Predictions of a model fitted to DFT for real and hypothetical materials (not simulated directly):

Crystal, Symmetry, System, Method, Remark, Result
Zn₂SiO₄-IV, -, Nᵢ, "an ML model of the study of a defect (r²SCAN, against HSE06's band edges)", further charges may be stable, defect formation energy at mid-gap under the most favorable growth conditions 5.23 eV
AgZnAuSiTe₄, I4̄, -, ML-HSE06 hybrid DFT, -, estimated band gap 0.93 eV
Zr₃TeO₈, P1, -, ML-r2SCAN meta-GGA, -, ε(0) 24.0
CuGaGeP3, P2, (100) surface, ML-r²SCAN+rVV10, -, workfunction 5.19 eV
Zr₂Pd₂Cu₂InSn, P4̄m2, -, ML-r2SCAN meta-GGA, -, rigidity modulus 41.1 GPa
"a-Bi–Sb–Se–S (17 at.% Bi, 37 at.% Sb, 11 at.% Se and 35 at.% S)", -, -, ML-r²SCAN+rVV10, a learned potential made the glass, mass density (ρ) 5.21 g/cm^3
Cu₂MnAl, Fm3̄m, -, ML-DFT (PBEsol), -, ρ(300 K) 6.8 μΩ cm
Rh(111) on SiC(110) (zinc blende structure), -, -, ML-r²SCAN+rVV10 with HSE06 band edges, -, electron barrier height 0.90 eV